Machine-learning estimates, not calculations

Within surrogate r2SCAN+rVV10, NbIr3(100) (Pm-3m) deposited on PbTiO3(100) (Pm-3m) (remark: this method failed a lab check: work of separation) is found to have a work of separation of 3.39 J/m².

Within surrogate r2SCAN+rVV10, CoPt(001) (P4/mmm) deposited on TaTe2(20-1) (C2/m) is found to have a work of separation of 1.63 J/m².

Fd-3m LaPt2(110) on Cmcm TaB(010) was studied in surrogate r2SCAN+rVV10, where its work of separation equals 4.17 J/m².

Fm-3m Pd(100) on I4/mmm SnF4(001) was studied in surrogate r2SCAN+rVV10 (remark: this method failed a lab check: work of separation), where its work of separation equals 0.45 J/m².

Ir(001) on SrMoO4(001) (scheelite structure) was studied in surrogate r2SCAN+rVV10 (remark: this method failed a lab check: a work of adhesion's change between two substrates), where its work of separation equals 0.94 J/m².

Fm-3m PbS(111) on Pm-3m BaZrO3(100) was studied in surrogate r2SCAN+rVV10, where its work of separation equals 0.8 J/m².

Within surrogate r2SCAN+rVV10, GeSb2Te4(0001) (R-3m) deposited on Ga2O3(01-12) (R-3c) is found to have a work of separation of 0.41 J/m².

WC(11-20) (P-6m2) deposited on CuAl2(101) (I4/mcm) was studied in surrogate r2SCAN+rVV10, where its work of separation equals 3.63 J/m².

Cmcm Fe3Al2Si4(010) on I41/a SrMoO4(101) was studied in surrogate r2SCAN+rVV10 (remark: this method failed a lab check: work of separation), where its work of separation equals 1.08 J/m².

Within surrogate r2SCAN+rVV10, Mo2B(101) (I4/mcm) deposited on FePt(001) (P4/mmm) is found to have a work of separation of 5.13 J/m².

CoSi2(111) (Fm-3m) deposited on Ti3B4(001) (Immm) was studied in surrogate r2SCAN+rVV10, where its work of separation equals 3.72 J/m².

Within surrogate r2SCAN+rVV10, Ir4Si5(10-1) (P21/m) deposited on Pd2Si(10-10) (P-62m) is found to have a work of separation of 3.41 J/m².

Cr3C2(001) (Pnma) deposited on NaYS2(10-14) (R-3m) was studied in surrogate r2SCAN+rVV10 (remark: this method failed a lab check: work of separation), where its work of separation equals 1.6 J/m².

Within surrogate r2SCAN+rVV10, YGe(010) (Cmcm) deposited on Mg2Sn(111) (Fm-3m) (remark: this method failed a lab check: work of separation) is found to have a work of separation of 1.36 J/m².

Within surrogate r2SCAN+rVV10, SrMg2Bi2(0001) (P-3m1) deposited on Al2O3(0001) (R-3c) is found to have a work of separation of 2.13 J/m².

Within surrogate r2SCAN+rVV10, PaAs2(001) (P4/nmm) deposited on V5Si3(100) (I4/mcm) is found to have a work of separation of 3.15 J/m².